Estimates, from a fitted model

# ML-estimated thermal conductivity [W/(cm K)]; ML-estimated formation enthalpy [eV/atom]; ML-estimated linear thermal expansion coefficient [ppm/°C]; ML-estimated characteristic Debye temperature [kelvin]
CrAs2 [Pnnm, #58]: 0.066 -0.22 11 432
La0.99Yb0.01VS4: 0.0142 -1.50 11 263
NaAlGe3O8: 0.0273 -2.31 8 449
In4AsRhSe9: 0.0085 -0.52 12 185
Ca2.88Cr0.018Fe0.072Mn0.03Al2Si3O12: 0.068 -3.40 6.6 811
K4CaSO6: 0.0125 -2.26 25 347
Ba2CdGe2O7: 0.0208 -2.42 10 327
YbCd2Bi2: 0.0195 -0.39 16 142
KMn2I5: 0.0082 -0.99 27 114
Ba5P3O12F: 0.0171 -3.33 15 361
Ni2GeSb2: 0.292 -0.27 13 283
BaSr2Y2O6: 0.0151 -3.44 11 390
CrSiO3: 0.0489 -2.66 8 584
Ga0.95Cu0.05Sb: 0.097 -0.18 7.5 262
ScTe3Sb: 0.0119 -0.73 14 182
Zn0.76Cr2Cu0.24S4: 0.0304 -0.91 9 364